ML estimates

At the ML-r2SCAN+rVV10 level, a-La15.6Bi13.6Y10.8O60 (remark: a learned potential made the glass) shows a density (d) of 6.71 g cm⁻³.
According to ML-r2SCAN+rVV10, a-La–Al–O–N (24.9 at.% La, 18 at.% Al, 42.2 at.% O and 14.8 at.% N) (remark: a learned potential made the glass) has a density (d) of 5.27 g cm⁻³.
According to ML-r2SCAN+rVV10, a-Ti18Te15.3O66.7 (remark: a learned potential made the glass) has a density (d) of 4.71 g cm⁻³.
According to ML-DFT-r2SCAN, FeCoB metallic glass (atomic ratio Fe:Co:B = 76:17:7) (remark: a learned potential made the glass) has a density (d) of 7.72 g cm⁻³.
According to ML-r2SCAN+rVV10, amorphous Si59N23Ge11Li7 oxide (remark: a learned potential made the glass) has a density (d) of 2.71 g cm⁻³.
According to ML-r2SCAN+rVV10, Hf9As metallic glass (remark: a learned potential made the glass) has a density (d) of 13.21 g cm⁻³.
At the ML-r2SCAN+rVV10 level, a-In38.1Hf1.6O60.3 (remark: a learned potential made the glass) shows a density (d) of 7.02 g cm⁻³.
At the ML-r2SCAN+rVV10 level, a-Si24.3Al5.9B2.8Ti1.7O65.2 (remark: a learned potential made the glass) shows a density (d) of 2.32 g cm⁻³.
At the ML-r2SCAN+rVV10 level, amorphous Al68Si20Ba12 oxynitride with 50% N (remark: a learned potential made the glass) shows a density (d) of 3.49 g cm⁻³.
At the ML-r2SCAN+rVV10 level, a-Te22.6Nb9.2O68.2 (remark: a learned potential made the glass) shows a density (d) of 5.26 g cm⁻³.
According to ML-r2SCAN+rVV10, a-Si–B–O–N (26 at.% Si, 10.6 at.% B, 54.5 at.% O and 8.9 at.% N) (remark: a learned potential made the glass) has a density (d) of 2.18 g cm⁻³.
According to ML-DFT-r2SCAN, FeScHfB metallic glass (atomic ratio Fe:Sc:Hf:B = 73:9:6:12) (remark: a learned potential made the glass) has a density (d) of 7.48 g cm⁻³.
At the ML-DFT-r2SCAN level, WIrAl metallic glass (atomic ratio W:Ir:Al = 71:18:11) (remark: a learned potential made the glass) shows a density (d) of 16.65 g cm⁻³.
According to ML-DFT-r2SCAN, FeCoB metallic glass (atomic ratio Fe:Co:B = 56:24:20) (remark: a learned potential made the glass) has a density (d) of 7.63 g cm⁻³.
According to ML-r2SCAN+rVV10, GaAs metallic glass (atomic ratio Ga:As = 84:16) (remark: a learned potential made the glass) has a density (d) of 5.59 g cm⁻³.
According to ML-r2SCAN+rVV10, a-Zn17.6Sn17.3Ge4.3O60.8 (remark: a learned potential made the glass) has a density (d) of 6.03 g cm⁻³.
At the ML-r2SCAN+rVV10 level, amorphous Zn45S25W20Ge10 oxide (remark: a learned potential made the glass) shows a density (d) of 4.76 g cm⁻³.
At the ML-r2SCAN+rVV10 level, a-Al28.4B7.2Ga4.4O60 (remark: a learned potential made the glass) shows a density (d) of 3.23 g cm⁻³.
At the ML-r2SCAN+rVV10 level, a-Al26.6Hf10.2La1.1O62 (remark: a learned potential made the glass) shows a density (d) of 5.39 g cm⁻³.
At the ML-r2SCAN+rVV10 level, a-NbGeTeSe (atomic ratio Nb:Ge:Te:Se = 22:33:30:15) (remark: a learned potential made the glass) shows a density (d) of 5.57 g cm⁻³.
At the ML-DFT-r2SCAN level, FeMoCuB metallic glass (atomic ratio Fe:Mo:Cu:B = 68:12:3:17) (remark: a learned potential made the glass) shows a density (d) of 7.85 g cm⁻³.
At the ML-r2SCAN+rVV10 level, a-Si–B–Al–P–O–N (23.2 at.% Si, 5.4 at.% B, 5 at.% Al, 5 at.% P, 34.3 at.% O and 27 at.% N) (remark: a learned potential made the glass) shows a density (d) of 2.64 g cm⁻³.
At the ML-r2SCAN+rVV10 level, a-GeTeSe (atomic ratio Ge:Te:Se = 53:30:17) (remark: a learned potential made the glass) shows a density (d) of 5.28 g cm⁻³.
According to ML-r2SCAN+rVV10, amorphous In82Sn11Sb7 oxide (remark: a learned potential made the glass) has a density (d) of 6.81 g cm⁻³.
At the ML-r2SCAN+rVV10 level, a-Sc29Zr9.2O61.8 (remark: a learned potential made the glass) shows a density (d) of 4.33 g cm⁻³.
At the ML-r2SCAN+rVV10 level, a-Zr–Si–O–N (23.1 at.% Zr, 11.4 at.% Si, 58.3 at.% O and 7.2 at.% N) (remark: a learned potential made the glass) shows a density (d) of 4.52 g cm⁻³.
At the ML-r2SCAN+rVV10 level, a-Al–In–O–N (38.6 at.% Al, 6.8 at.% In, 27.3 at.% O and 27.3 at.% N) (remark: a learned potential made the glass) shows a density (d) of 3.77 g cm⁻³.
According to ML-r2SCAN+rVV10, a-SbTeS (atomic ratio Sb:Te:S = 50:28:22) (remark: a learned potential made the glass) has a density (d) of 5.38 g cm⁻³.
At the ML-r2SCAN+rVV10 level, a-Si–Y–O–N (33.6 at.% Si, 7.4 at.% Y, 20.7 at.% O and 38.4 at.% N) (remark: a learned potential made the glass) shows a density (d) of 3.38 g cm⁻³.
According to ML-DFT-r2SCAN, amorphous Fe89B7Si4 (remark: a learned potential made the glass) has a density (d) of 7.41 g cm⁻³.
At the ML-r2SCAN+rVV10 level, a-GaGeTeSe (atomic ratio Ga:Ge:Te:Se = 39:17:31:13) (remark: a learned potential made the glass) shows a density (d) of 5.26 g cm⁻³.
According to ML-r2SCAN+rVV10, a-Sn23.9Zn5.1Ga4Al3.3O63.8 (remark: a learned potential made the glass) has a density (d) of 6.16 g cm⁻³.